# Machine-learning estimates for known or invented materials (not simulated directly)

silver magnesium indium telluride (AgMg2InTe4) [I-42m, No. 121], (001) face by ML-r2SCAN+rVV10 => energy of filled surface states above the top of the valence band 0.407 eV